Estimated by a model fitted to DFT

ML-r2SCAN+rVV10 predicts that the bcc Ta (110)/tetragonal Mo3B2 (110) interface has a work of interfacial separation of 5.69 J m⁻².
ML-r2SCAN+rVV10 predicts that the MAX-phase Zr2InN (0001)/TaN (10-10) (P-6m2) interface has a work of interfacial separation of 4.22 J m⁻².